| Compound | Space group | Method | Ratio of bulk to shear moduli (K/G) |
|---|---|---|---|
| S6SnZn4 | Cc | ML-r²SCAN | 1.8 |
| Fe2Mn3Pt3 | Pmmm | ML-r²SCAN | 2.1 |
| Mg6Mn9CuAgPt4 | Pm | ML-r²SCAN | 2.0 |
| F2Mg | I-42d | ML-r²SCAN | 2.4 |
| HfMnRhZr | F-43m | ML-r²SCAN | 2.3 |
| In6Mg2RhTh2V8 | Cm | ML-r²SCAN | 1.9 |
| In5Pb6Si3TbTi22 | P4/mmm | ML-r²SCAN | 1.8 |
| Au3Sr9Y20 | P4/mmm | ML-r²SCAN | 1.7 |